# Estimates from a network trained on simulations for possibly hypothetical materials

Task: estimate the ML-HSE06 result for K2NpS6UV (space group P-3m1, #164).
Answer: predicted band-gap energy 1.68 eV

Q: What does ML-HSE06 give for ClO2STl (space group Pmmn, #59)?
A: The predicted band-gap energy is 3.23 eV.

Task: estimate the ML-HSE06 result for CsCaMnCl5 (space group C2/c).
Answer: predicted band-gap energy 5.83 eV

Q: What does ML-HSE06 give for MgVSe2 (space group Pmma)?
A: The predicted band-gap energy is 2.52 eV.

Q: What does ML-HSE06 give for FeGe2Mg5O10 (space group Pmc21, #26)?
A: The predicted band-gap energy is 2.32 eV.

Task: estimate the ML-HSE06 result for Ga5Ge2 (space group Pnma).
Answer: predicted band-gap energy 0.00 eV

Task: estimate the ML-HSE06 result for La8Mg3Zr4ZnO24 (space group P-1).
Answer: predicted band-gap energy 5.70 eV

Task: estimate the ML-HSE06 result for P2Pd9Sn9Tl3Y10 (space group P-6m2, #187).
Answer: predicted band-gap energy 0.00 eV

Task: estimate the ML-HSE06 result for Cd4CoO8Sb (space group Cmmm, #65).
Answer: predicted band-gap energy 2.15 eV

Task: estimate the ML-HSE06 result for HI3Sn2Te2Zr (space group P21/c, #14).
Answer: predicted band-gap energy 1.36 eV

Task: estimate the ML-HSE06 result for Bi2SiTe4 (space group R3m, #160).
Answer: predicted band-gap energy 0.42 eV

Q: What does ML-HSE06 give for Ge3In2O12Te (space group P2, #3)?
A: The predicted band-gap energy is 3.19 eV.